Estimates, from a fitted model

# ML-estimated dielectric constant; ML-estimated Debye temperature [K]; ML-estimated temperature of fusion [K]; ML-estimated band gap [eV]; ML-estimated Hill shear modulus [GPa]
Cs3Sm2B3O9 | 9.7 260 1421 5.28 21.9
Sr3NiS4 | 12.6 300 1783 1.44 30.0
CuFI | 8.1 180 687 1.53 12.8
Sr0.51Na0.49O2 | 8.5 340 952 3.46 22.0
AuI3 | 8.3 100 504 1.00 6.9
Al2GaAs2Sb | 12.1 330 1338 1.63 39.0
K2FeH4S2O10 | 6.2 360 731 3.49 17.6
La(NO3)(SnO4)·3H2O | 8.4 320 688 4.01 15.7